Estimated by a model fitted to DFT

ML-predicted HSE06 predicts that the 1NN complex of Ta on the Ga sublattice with S substituting for N in wurtzite GaN (remark: shallow levels aren't counted) has a +3/+2 thermodynamic level (from VBM) of 1.77 eV.
ML-estimated HSE06 gives a single Cl atom replacing O and substitutional Nb on the Al site on neighbouring sites in α-Al2O3 an energy gain upon Cl_O(+1) + Nb_Al(+1) → Cl_O–Nb_Al(+2) of -0.24 eV.
ML-HSE06 gives Cr migration by the interstitial mechanism in SiC (F-43m) (3C, charge +3) a migration energy of 3.2 eV.
ML-predicted HSE06 gives Sn replacing a Si atom beside Pd substituting for Si in silicon (remark: shallow levels aren't counted) a ε(0/-1) referenced to the valence band edge of 0.97 eV.
ML-estimated HSE06 gives the Ga_O-F_i complex in bixbyite In2O3 (Ia-3) (remark: shallow levels aren't counted) a +2/0 level relative to the VBM of 2.2 eV.
ML-estimated HSE06 gives substitutional Ba on the Hf site adjacent to a single B atom replacing Hf in monoclinic HfO2 (P21/c) a binding energy (positive if they attract) (between neutral defects) of 2.32 eV.
ML-predicted HSE06 predicts that Ti occupying one Ge site in the first coordination shell of one In atom in place of a host Ge atom in rutile GeO2 (remark: shallow levels aren't counted) has a transition level above valence band (0/-1) of 0.36 eV.
ML-estimated HSE06 predicts that an extra, interstitial fluorine atom beside substitutional silicon on the gallium sublattice in ZB GaAs has a binding energy with pair and constituents neutral of 1.74 eV.
estimated HSE06 predicts that Sc on Zr's site next to interstitial N in monoclinic ZrO2 (P21/c) has a binding energy (positive if they attract) (Sc_Zr(-1) + N_i(+2) → Sc_Zr–N_i(+1)) of 0.79 eV.
ML-HSE06 gives Ru(i), q = +1 in ZnO (wurtzite) a rate-limiting migration barrier of 1.04 eV.
estimated HSE06 predicts that an Au atom occupying a Si site paired with a Na_i interstitial in zinc-blende SiGe (an ordered alloy) has a stabilization energy of the pair in Au_Si(0) + Na_i(+1) → Au_Si–Na_i(+1) of 0.26 eV.
estimated HSE06 predicts that interstitial N immediately neighbouring interstitial F in α-quartz SiO2 has a reaction energy gain for F_i(-1) + N_i(+1) → F_i–N_i(0) of 2.6 eV.
ML-estimated HSE06 gives Be-site Ta with an adjacent Be vacancy in the 0 charge state in wurtzite BeO a migration enthalpy of 2.58 eV.
ML-HSE06 predicts that Ca on Ga's site next to Mo on Ga's site in β-Ga2O3 has a binding energy (positive if they attract) (Ca_Ga(-1) + Mo_Ga(+2) → Ca_Ga–Mo_Ga(+1)) of 0.91 eV.
ML-HSE06 gives the Mn interstitial in the first coordination shell of an extra Co atom between lattice sites in sinoite (Si2N2O) an energy gain upon Co_i(+1) + Mn_i(+2) → Co_i–Mn_i(+3) of -1.14 eV.
ML-predicted HSE06 predicts that a K interstitial beside N in place of one O atom in hafnon, HfSiO4 (remark: shallow levels aren't counted) has a E(0/-2) − E_VBM of 6.55 eV.